Machine-learning estimates for known or invented materials.

ML-r2SCAN+rVV10 run on orthorhombic AlPdMnTe3 [Pnma] finished: E_form = -0.46 eV per atom
ML-r2SCAN+rVV10 run on amorphous BiSbSe (atomic ratio Bi:Sb:Se = 11:3:86) (remark: a learned potential made the glass) finished: formation energy per atom (E_form) = 0.01 eV per atom
ML-r2SCAN run on tetragonal CuGaLaSi2 [I-4m2] finished: ωp = 4.79 eV
ML-HSE06 run on orthorhombic Ba3As4 [Fdd2], O-for-As substitution (remark: further charges may be stable) finished: (+/0) CTL above the VBM = 0.44 eV
ML-r2SCAN run on orthorhombic Ga3CuY2 [Pmm2] finished: estimated band gap Eg = 0.00 eV
ML-r2SCANh run on monoclinic Bi6SeO12 [P21] finished: electronic part of the relative permittivity (εel) = 5.10
ML-r2SCAN run on AlN(0001) with a VPt overlayer finished: interface energy = 2.08 J/m²
an ML model of a learned potential run on amorphous Sb75Mg13Al12 oxide finished: ρ = 4.24 g/cm³
ML-r2SCAN run on rhodium metal, single titanium impurity atom finished: solution energy referenced to the solute's elemental chemical potential = -2.68 eV
ML-r2SCAN run on amorphous Ir83B12Al5 oxynitride with 58% N (remark: a learned potential made the glass) finished: ε(0) = 17.2
ML-r2SCAN+rVV10 run on amorphous Ge21As11Se68 (remark: a learned potential made the glass) finished: formation energy per atom (E_form) = -0.13 eV per atom
ML-HSE06 run on Bi2FeHfS6 [P21/c] finished: estimated band gap Eg = 2.01 eV
ML-PBEsol run on cubic SnNi6Mg12 [Im-3] finished: bulk elastic modulus = 64 GPa
ML-r2SCAN run on hexagonal HfI2 [P63/mmc] finished: E_form = -0.84 eV per atom
ML-r2SCAN+U and HSE06 run on Ca3V2Si3O12 [P-1] finished: static dielectric constant ε0 = 10.4
ML-PBEsol run on monoclinic HgMgSrP2 (11-1) [P21/m] finished: surface energy γ = 0.55 J/m²